Estimated by a model fitted to DFT

1. HfZrO4 [Pc], Sb on Zr's site next to Si on Zr's site, an ordered alloy: surrogate HSE06 binding energy at E_F = the conduction band's bottom -0.56 eV
2. wurtzite AlN, nearest-neighbour configuration of a single Ba atom replacing Al and Be occupying one Al site: ML-predicted HSE06 pair binding energy for a Fermi level at mid-gap -0.02 eV
3. bulk hexagonal BN, first-neighbour pair formed by Mo on the B sublattice and Be substituting for B: estimated HSE06 binding energy with the Fermi level at the conduction band's bottom -0.34 eV
4. rutile SnO2, complex of the As-on-Sn substitution and the Si-on-Sn substitution at nearest-neighbour separation: surrogate HSE06 neutral complex dissociation energy 0.21 eV
5. InGaZnO4 [P2/m], Al_Ga-La_Ga pair, an ordered alloy: ML-HSE06 binding energy when E_F lies at the conduction band's bottom 0.08 eV
6. rock-salt MgO, Fe_Mg-H_i complex: surrogate HSE06 stabilization energy of the pair in Fe_Mg(0) + H_i(+1) → Fe_Mg–H_i(+1) 0.78 eV
7. wurtzite ZnO, Li_i defect adjacent to Ta at a site normally held by Zn: ML-estimated HSE06 complex binding energy, Ta_Zn(+3) + Li_i(+1) → Ta_Zn–Li_i(+4) -1.35 eV
8. monoclinic ZrO2, Fe on Zr's site next to interstitial F: surrogate HSE06 binding energy (positive if they attract) (Fe_Zr(-1) + F_i(-1) → Fe_Zr–F_i(-2)) -0.06 eV
9. bulk 2H-WS2, Li on W's site next to Sc on W's site: ML-HSE06 binding energy of the neutral pair 0.91 eV
10. HfO2 [Pca21], single Ta atom replacing Hf with substitutional Lu on the Hf site as its nearest neighbour: ML-estimated HSE06 pair binding energy at total charge -4 -0.24 eV
11. zinc-blende ZnS [F-43m], P on the S site paired with a V_Zn vacancy: surrogate HSE06 charge-neutral pair binding energy 1.49 eV
12. theta-Al2O3 [C2/m], Se substituting for O with the Mg_Al substitutional defect as its nearest neighbour: ML-predicted HSE06 complex binding energy, Mg_Al(-1) + Se_O(+1) → Mg_Al–Se_O(0) 0.95 eV
13. zinc-blende ZnTe, In_Zn-Nb_Zn pair: ML-estimated HSE06 binding energy (positive if they attract) (between neutral defects) 0.82 eV
14. cubic Sc2O3 [Ia-3], complex of Y on the Sc sublattice and an interstitial Fe atom at nearest-neighbour separation: estimated HSE06 binding energy associated with Y_Sc(0) + Fe_i(+1) → Y_Sc–Fe_i(+1) 0.13 eV
15. diamond (C), nearest-neighbor pair of a Cu_i interstitial and Be replacing a C atom: ML-predicted HSE06 defect-pair binding energy for Be_C(-2) + Cu_i(+1) → Be_C–Cu_i(-1) 3.87 eV
16. α-quartz SiO2, Hf on Si's site next to interstitial Si: ML-HSE06 binding energy for E_F pinned at mid-gap 0.46 eV
17. wurtzite GaN, O on the N sublattice in the first coordination shell of a single Ga interstitial: ML-predicted HSE06 charge-conserving binding energy for O_N(+1) + Ga_i(+3) → O_N–Ga_i(+4) -1.9 eV
18. bixbyite In2O3, Li on In's site next to Si on In's site: ML-HSE06 fixed-charge binding energy (q = -1) 1.09 eV
19. 3C-SiC [F-43m], complex of bismuth in place of one silicon atom and palladium on the carbon site: ML-predicted HSE06 binding energy for Bi_Si(+1) + Pd_C(-1) → Bi_Si–Pd_C(0) 0.87 eV
20. zinc-blende CdTe, empty Cd lattice site directly beside interstitial Mn: ML-estimated HSE06 reaction energy gain for v_Cd(-1) + Mn_i(+1) → v_Cd–Mn_i(0) 1.52 eV
21. c-Si, nearest-neighbor pair of an extra, interstitial Cl atom and a Pd atom occupying a Si site: ML-estimated HSE06 complex binding energy for total charge +1 0.98 eV
22. zinc-blende GaP, F on P's site next to Ti on Ga's site: ML-HSE06 neutral complex dissociation energy 0.85 eV
23. HfSiO4 [I41/amd], interstitial Be next to interstitial Na: estimated HSE06 binding energy (positive if they attract) (Be_i(0) + Na_i(-1) → Be_i–Na_i(-1)) 1.07 eV
24. orthorhombic Si2N2O, Cl at a site normally held by N and a single Ti atom replacing Si on neighbouring sites: ML-predicted HSE06 binding energy for Cl_N(-1) + Ti_Si(-1) → Cl_N–Ti_Si(-2) 0.98 eV